Predictions of a model fitted to DFT for materials that may not exist (not simulated directly).

Calculations on Tl2PdBr3Cl in Amm2 with ML-r2SCAN+rVV10 yield a hole eff. mass of 0.7 m0.

With ML-r2SCAN+rVV10, we obtain for ThSO in P4/nmm a hole eff. mass of 0.7 m0.

Calculations on Li5MgS3 in C2/c with ML-r2SCAN meta-GGA yield a hole eff. mass of 2.5 m0.

With ML-r2SCAN+rVV10, we obtain for O18H20Ag2N8 in P-1 a hole eff. mass of 12 m0.

With ML-r2SCAN meta-GGA, we obtain for Tl2SrAs2O7 in R-3m a hole eff. mass of 2.8 m0.

With ML-r2SCAN+rVV10, we obtain for MnSb2Se4 in C2/m a hole eff. mass of 0.9 m0.

Calculations on CaC2O4N4H6 in P21/c with ML-r2SCAN+rVV10 yield a hole eff. mass of 6 m0.

With ML-r2SCAN+U, we obtain for Ba2Sr4UCd3W2O18 in P21 a hole eff. mass of 2.5 m0.

Calculations on MgGe2O5 in Pnma with ML-r2SCAN meta-GGA yield a hole eff. mass of 6 m0.

Calculations on C16H18N4S2 in P21/c with ML-r2SCAN+rVV10 yield a hole eff. mass of 7 m0.

Calculations on CsNbO3 in P-421c with ML-r2SCAN meta-GGA yield a hole eff. mass of 6 m0.

Calculations on ScIn2N3 in Cmc21 with ML-HSE06 with spin-orbit coupling where it matters, averaged at 300 K, over all directions yield an average effective mass of holes with the HSE06 hybrid functional of 1.8 m0.